Output of a DFT surrogate (not calculations):

Calculations on Ta2S3 [C2/m] with ML-r2SCAN+rVV10 yield an ω_p of 2.05 eV.
With ML-r2SCAN+rVV10 with HSE06 band edges, we obtain for ScPt(110)/Ba3As14(001) (remark: this method failed a lab check) an electron barrier height of 0.76 eV.
With ML-r2SCAN+rVV10, we obtain for the TmCsGeS4 (110) surface [Pmm2] (from the bulk band edges) (remark: 4f levels left out) an E_vac − E_VBM of 6.01 eV.
Calculations on UCeRb2N4 [P2/m] with ML-DFT-r2SCAN yield an effective mass of electrons of 6.3 m₀.
Calculations on ScCu on GaSb(001) with ML-DFT-r2SCAN yield an interfacial energy of -0.49 J/m^2.
With ML-DFT-HSE06, we obtain for Ga2Ba3N4 [C2/c] a heat of formation of -0.53 eV per atom.
Calculations on MoK2O4 [C2/m] with ML-DFT-r2SCAN (remark: without LO-TO splitting) yield a highest-frequency Γ mode without LO–TO splitting of 914 cm⁻¹.
Calculations on amorphous Ge22Si17Se61 with an ML model of a learned potential yield a ρ_mass of 3.80 g cm⁻³.